Approximate values: calculated results with some random noise added.

Applied to a gallium–sodium defect pair (Ga_Si–Na_i) in low quartz (SiO2), approximate hybrid DFT (HSE06) gives the binding energy Eb for neutral defects (isolated defects minus complex) as about 7.54 eV.
Checked the approximate r2SCAN with HSE06 band edges p-SBH for a ZrOs/SiGe(001) stack (remark: this method failed its lab check) and got about 0.32 eV.
Modelling interstitial hydrogen at the interface of GaAs grown on (001)-oriented germanium (1.55×10¹⁴ atoms/cm²) (remark: another sort of site lies lower) with approximate hybrid DFT (HSE06), one finds that the interstitial energy in the GaAs interior with respect to the main interface site is 0.5 eV.
The approximate DFT (r2SCAN) upper bound to the energy barrier for migration in three dimensions for C_i diffusion in hexagonal La2O3 (P-3m1, net charge +4) (remark: The lowest form's or the saddle's largest moves, in the smaller cell and then in HSE06, add up to over 0.8 Å, so HSE06's value is less sure) is 2.34 eV.
